{"formula": "ordered LiTa0.5Nb0.5O3", "sg": "P1", "xc": "an ML model of an optimally tuned hybrid with spin-orbit coupling", "predicted band gap [eV]": 5.38}
{"formula": "Be1 Mg2 O7 Si2", "sg": "Cmcm", "case": "missing Si atom", "xc": "ML-r2SCAN with HSE06 band edges", "remark": "further charges may be stable", "trap level E_t − E_v (0/-1) [eV]": 2.91}
{"formula": "CaTi0.5Ge0.5O3/LaAl0.75Sc0.25O3 on PbZr0.25Sn0.75O3(001)", "xc": "an ML model of a dielectric-dependent hybrid + spin-orbit coupling", "remark": "this method failed a lab check", "VBM of the first layer relative to the second layer [eV]": 0.00}
{"formula": "Na5Zr10In8Sn4Pd3", "sg": "Fm-3m", "xc": "ML-r2SCAN", "shear elastic modulus [GPa]": 40.2}
{"formula": "Si0.72Ti0.1Y0.11Ta0.07O1.053N0.618 glass", "xc": "ML-r2SCAN", "remark": "a learned potential made the glass", "predicted electronic gap counting tail states [eV]": 2.22}
{"formula": "ZnCu2Ni2Ru", "sg": "R3m", "case": "(01-12) surface", "xc": "ML-r2SCAN", "E_ads(O) from r2SCAN [eV]": -0.08}
{"formula": "Bi", "sg": "R-3m", "case": "isolated Ir solute atom", "xc": "ML-r2SCAN+rVV10", "impurity solution energy relative to its pure element [eV]": 1.92}
{"formula": "Co3 In1 O8 Y2", "sg": "P-1", "xc": "ML-r2SCAN", "bulk modulus B_0 [GPa]": 155}
{"formula": "Mn1 O6 Sr2 Zr1", "sg": "Fm-3m", "xc": "ML-HSE06", "predicted band gap [eV]": 3.45}
{"formula": "La2 O6 Zn1 Zr1", "sg": "P21/c", "xc": "ML-r2SCAN+rVV10", "effective mass (holes) [m₀]": 1.62}
{"formula": "Bi1 O8 Ru1 Y2", "sg": "Cmmm", "xc": "ML-r2SCAN+U and HSE06", "static ε_r": 24.2}
{"formula": "67.5SiO2–21.2La2O3–11.3Sc2O3 glass (mol%)", "xc": "ML-r2SCAN", "remark": "a learned potential made the glass", "formation energy per atom [eV per atom]": -3.34}
{"formula": "As5 Ca8 I1", "sg": "I-4", "xc": "ML-r2SCAN+rVV10", "formation enthalpy [eV per atom]": -1.48}
{"formula": "LiSr4Si4N8F", "sg": "P4nc", "xc": "ML-r2SCAN", "predicted band gap [eV]": 2.90}
{"formula": "Ag2 Fe1 In1 S4", "sg": "I-4", "case": "Ag on the In site", "xc": "ML-r2SCAN with HSE06 band edges", "remark": "further charges may be stable", "trap level E_t − E_v (0/-1) [eV]": 0.76}
{"formula": "In4Sn3O12(001)/ScNiSb(110) junction, lattice match 2", "xc": "ML-r2SCAN+rVV10 with HSE06 band edges", "VBM of the film relative to the substrate [eV]": -3.19}
{"formula": "Sn(100) on TiC(001) (rock salt structure)", "xc": "ML-r2SCAN+rVV10", "remark": "this method failed a lab check", "interfacial work of separation [J/m^2]": 1.33}
{"formula": "Ru2Si/InGaP2(001)", "xc": "ML-r2SCAN", "interfacial energy [J/m^2]": 0.64}
{"formula": "Ca1 Ir2 Si2(112) surface", "sg": "P4/nmm", "xc": "ML-r2SCAN", "specific surface energy [J/m^2]": 1.53}
{"formula": "hexagonal C(0001) grown on CaSc2O4(001)", "xc": "ML-r2SCAN+rVV10", "remark": "this method failed a lab check", "interfacial work of separation [J/m^2]": 0.39}
{"formula": "Zr2SeS3", "sg": "C2/m", "case": "Nd on Zr's site", "xc": "ML-HSE06", "remark": "further charges may be stable; 4f levels left out", "trap level E_t − E_v (0/-1) [eV]": 0.01}
{"formula": "Al2 Se1 Si1(110) surface", "sg": "I-42d", "xc": "an ML model of the study of adsorption in HSE06 (starting from r2SCAN's structures)", "HSE06 adsorption energy of CO [eV]": -0.51}
{"formula": "Na2Si2O4N8·3H2O", "sg": "C2", "xc": "ML-r2SCAN", "remark": "without LO-TO splitting", "ω_max(Γ) [cm⁻¹]": 3690}
{"formula": "ScSb/Si(001), with segregated Cl", "xc": "ML-r2SCAN", "interfacial energy [J/m^2]": 0.62}
{"formula": "Be2 O1 Te1", "sg": "I-42d", "xc": "ML-r2SCAN", "clamped-ion permittivity ε_∞ computed with the r2SCAN functional": 5.83}
{"formula": "BaF2(110)/Fe(110) interface", "xc": "ML-r2SCAN+rVV10", "remark": "this method failed a lab check", "interfacial work of separation [J/m^2]": 0.55}
{"formula": "MgCd2V2O8", "sg": "P21/c", "case": "V and Mg on each other's sites, charge: 0", "xc": "ML-r2SCAN", "site-exchange energy for two neighboring atoms [eV]": 2.72}
{"formula": "amorphous As27In18Te11Se44", "xc": "ML-r2SCAN", "remark": "a learned potential made the glass", "ε_s": 17.6}
{"formula": "GaAsSb (Sb content 31.25%)/Al0.5Ga0.5As0.25Sb0.75 interface, pseudomorphic on GaAs(001)", "xc": "ML-HSE06 + spin-orbit coupling", "remark": "this method failed a lab check", "CBM of the second layer relative to the first layer [eV]": 0.08}
{"formula": "ScAs/ZnS(110)", "xc": "ML-r2SCAN", "interfacial energy [J/m^2]": -0.18}
{"formula": "Cl4 Mg1 Rb2", "sg": "I4/mmm", "xc": "ML-r2SCAN+rVV10", "formation enthalpy [eV per atom]": -2.31}
{"formula": "CaGe2/diamond(001)", "xc": "ML-r2SCAN", "interfacial energy [J/m^2]": 3.82}